Estimates, from a fitted model

For each compound: ML-estimated electron affinity [electron volts]; ML-estimated high-frequency dielectric constant; ML-estimated shear modulus [GPa]; ML-estimated linear thermal expansion coefficient [10⁻⁶/K]
Tl3SnCl9 = 4.66 3.6 8.3 32
ordered AgAlTe0.5S1.5 = 3.65 5.6 19.3 6.7
As0.2V1.8O5 = 5.87 5.0 39.3 13
Ru0.9Ir0.1Se1.9 = 4.24 16 92 9
Na6InCBr3O (Pm-3m) = 1.72 3.3 13.8 30
Na3Ge2Br7 = 3.01 3.8 7.8 34
Cs3Ag2Br5 = 2.13 3.1 5.8 35
InAuS2 = 4.46 6.8 17.0 7.8
SnH5CN2Cl3 = 3.41 3.1 6.0 28
SbBr5 (P6_3/mmc) = 5.14 4.4 4.46 34
Ag2In2Te3O (C2) = 4.42 9 12.6 12
RbAg4Te3 = 3.53 9 9.4 31
K2LiSb = 1.84 5.6 9.1 32
Sr0.6Ba0.4Te (Fm-3m) = 2.39 5.4 20.3 15
Cs6Ga5P7 = 1.69 6.7 13.6 22